ML estimates for known or invented materials (not simulated directly):

Calculations on Mn$_3$NiAc$_4$O$_{12}$ (space group C2/m) with ML-r²SCAN+U yield a shear modulus of 80 GPa.
With ML-r2SCAN meta-GGA, we obtain for Ga$_3$Ni$_4$Si (space group R3) a shear modulus of 81 GPa.